# Estimates from a network trained on simulations for possibly hypothetical materials (not first-principles results)

We ran ML-r²SCAN with HSE06 band edges on PtZn/aluminum nitride (0001) (remark: this method failed a lab check) and found that its p-SBH is 2.7 eV. When tetraberyllium boride/F-terminated diamond(100) is calculated with ML-r²SCAN with HSE06 band edges (remark: this method failed a lab check), the p-SBH is 4.4 eV. We ran ML-r²SCAN with HSE06 band edges on VNi3/AlGaN2(10-10) (remark: this method failed a lab check) and found that its p-SBH is 2.4 eV. When copper/germanium(100) is calculated with ML-r²SCAN with HSE06 band edges (remark: this method failed a lab check), the p-SBH is 0.1 eV. We ran ML-r²SCAN with HSE06 band edges on magnesium diboride/silicon(111), with In segregation (remark: this method failed a lab check) and found that its p-SBH is 0.6 eV. We ran ML-r²SCAN with HSE06 band edges on ScPt/3C-SiC(100) (remark: this method failed a lab check) and found that its p-SBH is 1.6 eV. We ran ML-r²SCAN with HSE06 band edges on Au3Cu/aluminum nitride (10-10) (remark: this method failed a lab check) and found that its p-SBH is 2.5 eV. When PdCoO2 on GaN(000-1) is calculated with ML-r²SCAN with HSE06 band edges (remark: this method failed a lab check), the p-SBH is 1.3 eV. When VPd2/silicon(110), with Ir segregation is calculated with ML-r²SCAN with HSE06 band edges (remark: this method failed a lab check), the p-SBH is 0.4 eV. When ScRh/3C-SiC(100) is calculated with ML-r²SCAN with HSE06 band edges (remark: this method failed a lab check), the p-SBH is 1.7 eV. When Pt5Ga3/silicon(100), with Be segregation is calculated with ML-r²SCAN with HSE06 band edges (remark: this method failed a lab check), the p-SBH is 0.4 eV. When Rh2Sb/indium phosphide (100) is calculated with ML-r²SCAN with HSE06 band edges (remark: this method failed a lab check), the p-SBH is 0.9 eV. We ran ML-r²SCAN with HSE06 band edges on Pt3Si on Ge(110) (remark: this method failed a lab check) and found that its p-SBH is 0.0 eV. We ran ML-r²SCAN with HSE06 band edges on Y5Si3/3C-SiC(100) (remark: this method failed a lab check) and found that its p-SBH is 1.8 eV. When NiZn on InGaAs2(110) is calculated with ML-r²SCAN with HSE06 band edges (remark: this method failed a lab check), the p-SBH is 0.6 eV. When Zr2Cu on AlGaN2(10-10) is calculated with ML-r²SCAN with HSE06 band edges (remark: this method failed a lab check), the p-SBH is 2.7 eV. We ran ML-r²SCAN with HSE06 band edges on lutetium diboride/gallium nitride (0001) (remark: this method failed a lab check) and found that its p-SBH is 2.2 eV. We ran ML-r²SCAN with HSE06 band edges on Sc3In/N-terminated diamond(111) (remark: this method failed a lab check) and found that its p-SBH is 3.4 eV. When WIr3/zinc oxide (10-10) is calculated with ML-r²SCAN with HSE06 band edges (remark: this method failed a lab check), the p-SBH is 2.4 eV. When TiZn3/AlGaSb2(110) is calculated with ML-r²SCAN with HSE06 band edges (remark: this method failed a lab check), the p-SBH is 0.5 eV. We ran ML-r²SCAN with HSE06 band edges on purple plague/zinc oxide (10-10) (remark: this method failed a lab check) and found that its p-SBH is 2.7 eV. We ran ML-r²SCAN with HSE06 band edges on ScFe2 on SiGe(110) (remark: this method failed a lab check) and found that its p-SBH is 0.5 eV. We ran ML-r²SCAN with HSE06 band edges on YPd3/CdZnTe2(001) (remark: this method failed a lab check) and found that its p-SBH is 0.9 eV. We ran ML-r²SCAN with HSE06 band edges on Ni on Si(001), with segregated Y (remark: this method failed a lab check) and found that its p-SBH is 0.7 eV.